compound & symmetry & system & functional & remark & result \\
\hline
ZnZrN2 & #156 & neutral N vacancy defect, N-rich & ML-GGA-PBEsol & - & defect formation enthalpy ΔH_f 3.15 eV \\
a-Hf57H43 (at.%, density 1.579 g/cm³) & - & - & ML-r2SCAN+rVV10 & a learned potential made the glass & energy of formation from the elements -0.43 eV per atom \\
Cs3Li3Y2Pu3O11 & #176 & Li–Pu antisite pair, charge: 0 & ML-r2SCAN+U & - & site-exchange energy for two neighboring atoms 1.64 eV \\
Cs2HfBi2 & Ibam & at 300 K & ML-r2SCAN+rVV10 & - & lattice contribution to thermal conductivity in the isotopically pure limit 0.67 W/m·K \\
Nb4TaN5 & #139 & - & ML-r²SCAN & - & compression modulus 337 GPa \\
ScAlP3 & #166 & - & ML-r2SCAN, quasi-harmonic to first order & - & r2SCAN-calculated average linear thermal expansivity at T = 300 K 7.3 ×10⁻⁶ K⁻¹ \\
Ba2RuF8 & C2/m & - & ML-r²SCAN & without LO-TO splitting & top zone-centre optical mode 628 1/cm \\
Ca5ZnO6 & #123 & temperature: 300 K & ML-r²SCAN & - & lattice contribution to thermal conductivity in the isotopically pure limit 3.4 W/m·K \\
Mg3Si4Ru2 & I-4m2 & - & ML-r2SCAN, quasi-harmonic to first order & - & r2SCAN-calculated average linear thermal expansivity at T = 300 K 10.3 ×10⁻⁶ K⁻¹ \\
a-(La2O3)0.415(Sc2O3)0.211(TeO2)0.211(MgO)0.163 & - & - & ML-r²SCAN & a learned potential made the glass & predicted E_g including tail states 3.41 eV \\
CoPt5 & #189 & (10-12) facet & ML-r²SCAN & - & work function Φ 5.30 eV \\
FeI2 bilayer & - & - & ML-r2SCAN+rVV10 & this method failed a lab check & interfacial work of separation 0.216 J/m2 \\
NiF3 (nickel(III) fluoride) & #15 & (11-1) facet, from the bulk band edges & ML-HSE & - & ionisation energy 11.16 eV \\
CdInTlSnSb4 & I-4 & - & ML-HSE & - & predicted energy gap 0.00 eV \\
KNaCu6S4 & #166 & (0001) facet & ML-r2SCAN+rVV10 & - & surface energy σ 0.36 J/m2 \\
In2Ti4N5 & #164 & (10-12) facet & ML-r²SCAN & - & work function Φ 3.41 eV \\